Formula & Symmetry & Case & Functional & Energy to exchange two nearby atoms [eV] \\
\hline
In3Ga3As2N4 & Pna21 & Ga and In on each other's sites, charge: 0 & ML-r2SCAN meta-GGA & -0.17 \\
ZnO & I4/mcm & Zn and O on each other's sites, charge: 0 & ML-r2SCAN meta-GGA & 8.70 \\
lithium tantalum oxide LiTaO₃ & Pnma & interchange of one Li atom and one Ta atom, charge: 0 & ML-r2SCAN meta-GGA & 2.10 \\
CuZn3S4 & P312 & Zn and Cu on each other's sites, charge: 0 & ML-r2SCAN meta-GGA & -0.03 \\
LaThBi intermetallic & Cmcm & interchange of one La atom and one Th atom, charge: 0 & ML-r2SCAN meta-GGA & 0.06 \\
NpCsBS₄ & P2₁/m & interchange of one B atom and one Np atom, charge: 0 & ML-r2SCAN meta-GGA & 3.15 \\
In₃AsS₂ & Pmma & interchange of one In atom and one As atom, charge: 0 & ML-r2SCAN meta-GGA & 1.87 \\
Nb₅Ga₄ intermetallic & P6₃/mcm & interchange of one Ga atom and one Nb atom, charge: 0 & ML-r2SCAN meta-GGA & 2.48 \\
ZnAlAsSe & R3m & Al and Zn on each other's sites, charge: 0 & ML-r2SCAN+rVV10 & 0.44 \\
dysprosium copper germanide DyCuGe & Cmcm & interchange of one Ge atom and one Cu atom, charge: 0 & ML-r2SCAN meta-GGA & 1.37 \\
Th₂V₃Tc intermetallic & R3̄m & interchange of one Th atom and one Tc atom, charge: 0 & ML-r2SCAN meta-GGA & 2.10 \\
magnesium sulfide MgS & P3₂21 & interchange of one Mg atom and one S atom, charge: 0 & ML-r2SCAN+rVV10 & 7.68 \\
rubidium gallium germanide RbGa₄Ge & Pmn2₁ & interchange of one Ge atom and one Rb atom, charge: 0 & ML-r2SCAN meta-GGA & 2.16 \\
strontium magnesium copper silicide SrMgCuSi₂ & I4̄m2 & interchange of one Si atom and one Cu atom, charge: 0 & ML-r2SCAN meta-GGA & 0.58 \\
BiSO4 & C2 & Bi and S on each other's sites, charge: 0 & ML-r2SCAN meta-GGA & 2.61 \\
ScAl3O6 & R32 & Al and Sc on each other's sites, charge: 0 & ML-r2SCAN meta-GGA & 0.44 \\
V₂MoAl intermetallic & Ama2 & interchange of one V atom and one Al atom, charge: 0 & ML-r2SCAN meta-GGA & 0.35 \\
potassium cobalt phosphide KCo₄P₃ & P4/mmm & interchange of one P atom and one Co atom, charge: 0 & ML-r2SCAN meta-GGA & 4.10 \\
BaSrIrGa intermetallic & R3m & interchange of one Ir atom and one Ga atom, charge: 0 & ML-r2SCAN meta-GGA & 0.95 \\
palladium nickel antimonide PdNiSb & P6̄2m & interchange of one Pd atom and one Ni atom, charge: 0 & ML-r2SCAN meta-GGA & 0.40 \\
TmAl7O12 & R-3 & Al and Tm on each other's sites, charge: 0 & ML-r2SCAN meta-GGA & 1.99 \\
CoNi5As & P4/mmm & Ni and Co on each other's sites, charge: 0 & ML-r2SCAN+rVV10 & 0.12 \\
ordered Pd₂In₀.₅Al₀.₅ & P4/nmm & interchange of one In atom and one Pd atom, charge: 0 & ML-r2SCAN meta-GGA & 1.28 \\
In₈AlBaSbAs₈ & Cm & interchange of one Ba atom and one Sb atom, charge: 0 & ML-r2SCAN+rVV10 & 2.58 \\